Estimates, from a fitted model

ML-estimated bulk modulus [GPa]:
La$_2$AgP$_2$O [C2/m], 86
InNbSr2Se6 [P21/c], 46.8
AlTi6IC4, 156
Er$_2$Zr$_2$O$_7$, 171
Sc$_{0.8}$Nb$_{0.2}$Al$_3$, 97
BaFe$_{1.98}$Co$_{0.02}$As$_2$, 68
Sr$_6$Si$_4$C, 44.0
Tb$_2$Ga$_6$Co, 89
Co$_2$O$_3$, 236
Ta$_8$O, 221
CaGd2Al2O7, 179
GdErSc2P8O26, 68
BaNiAsF, 64
DyBiO$_3$, 86
Na0.09K0.01FeO2, 131
Ba$_{0.42}$Ni$_4$Sb$_{7.58}$Sn$_{4.42}$, 80
NbBS4, 37.1
Ba$_3$Rh$_4$W$_3$O$_{18}$, 99
Zr$_5$Se$_8$, 63
Cl$_2$O$_3$, 12.1
ScFe$_{10}$V$_2$, 157
La$_{0.6}$Yb$_{0.4}$, 21.3
NaBeNdSb$_2$, 44.8
AlAg$_{0.92}$H$_{0.08}$O$_2$, 163
ZnCrO$_4$, 77
Fe(ClO3)3, 22.8
YbBa8Bi11, 35.9
RbRe$_2$O$_6$, 158
PtGe$_2$S$_4$ [R$\bar{3}$m], 45.5
TiRu$_{0.0392}$C$_{0.9408}$, 241
TlSmTe$_2$, 31.2
Rh$_{0.25}$Zr$_{0.75}$S, 116